All results below come from a machine-learned surrogate that estimates what the named method would give; none is a calculation or measurement. Some random noise has been added.

If you need the dopant segregation energy for amorphous Zr0.9Y0.1O1.95 on Si(001) with an interstitial Zr atom at the interface (remark: an idealized interface; a learned potential made the glass), ML-r2SCAN gives -3.0 eV.
For the segregation energy per dopant atom for an extra Ti atom between lattice sites at the Si(111) face beneath a layer of ScPt (remark: an idealized interface), the ML-r2SCAN value is about -0.8 eV.
The ML-r2SCAN data give the best-site segregation energy (interface minus semiconductor interior) for Si substituting for Ge at the interface of VSi2 on Ge(111) (remark: an idealized interface) as 0.1 eV.
In the ML-r2SCAN description of one Zn atom in an interstitial position at the SiGe(001) face beneath a layer of YGe (remark: an idealized interface), the segregation energy (energy change on moving the dopant from inside the semiconductor to its most stable interface site) is about -1.7 eV.
Property: minimum segregation energy (interface minus semiconductor interior, at the most favourable site); system: the Al_Si substitutional defect at the interface of SiGe(001) with an overlayer of Sc (remark: an idealized interface); ML-r2SCAN value: about -1.2 eV.
For the Se_Ge substitutional defect at the junction of TiSi and Ge(110) (remark: an idealized interface), we find the ML-r2SCAN interface segregation energy to be about -2.80 eV.
Within the ML-r2SCAN approximation, the best-site segregation energy for substitutional N at the interface of SiGe(110) with an overlayer of Ca (remark: an idealized interface) takes the value -1.64 eV.
